compound  space group  system  theory  surface energy per unit area [J m-2]
RbAsS6  P21/m  (001) surface  ML-r²SCAN+rVV10  0.18
tetragonal Al2Co4MnSc  I41/amd  (110) surface plane  ML-DFT-r2SCAN  2.16
rhombohedral Pb2Cd3Mg4O9  R3m  (11-20) surface plane  ML-DFT-r2SCAN  0.85
Y5Si3  I4/mcm  (102) surface  ML-DFT-PBEsol  1.26
tetragonal GaAgZr  I4mm  (102) surface plane  ML-DFT-r2SCAN  1.44
monoclinic TaInMg2O6  P21/c  (001) surface plane  ML-DFT-r2SCAN  1.34
monoclinic Ga4Eu3LaO12  Pm  (11-1) surface plane  ML-r²SCAN+U  1.27
FrGeF3  I4/mcm  (310) surface  ML-DFT-r2SCAN  0.09
orthorhombic TiK4Se4  Pnma  (011) surface plane  ML-r²SCAN+rVV10  0.29
rhombohedral AlNiTe  R3m  (11-20) surface plane  ML-r²SCAN+rVV10  0.99
tetragonal Cd3TeS2  I-4m2  (001) surface plane  ML-r²SCAN+rVV10  0.55
rhombohedral Ir3La  R-3m  (0001) surface plane  ML-r²SCAN+rVV10  1.97
orthorhombic GaRh2Mg2  Immm  (112) surface plane  ML-DFT-r2SCAN  1.31
orthorhombic BiBeZnLiS4  P2221  (101) surface plane  ML-r²SCAN+rVV10  0.56
Ta2O3  P-4m2  (100) surface  ML-DFT-PBEsol  1.68
cubic Fe4MnSi3  Im-3m  (110) surface plane  ML-DFT-r2SCAN  2.14
tetragonal InS  I-42d  (110) surface plane  ML-r²SCAN+rVV10  0.47
orthorhombic ReThB  Pmma  (311) surface plane  ML-DFT-r2SCAN  1.78
cubic NbNaO3  Pm-3m  (211) surface plane  ML-DFT-r2SCAN  0.97
rhombohedral Sc8Mg3SrC12  R-3m  (0001) surface plane  ML-DFT-r2SCAN  0.74
trigonal Hg6TaMg6SbO16  P3  (11-21) surface plane  ML-DFT-r2SCAN  0.76
trigonal ScBaLiF6  P3  (10-11) surface plane  ML-DFT-r2SCAN  0.52
Zr3Ta6ZnCd2S8O16  C2  (11-1) surface  ML-DFT-r2SCAN  0.83
monoclinic Zn4Sr11AgTe15F  Cm  (110) surface plane  ML-DFT-r2SCAN  0.40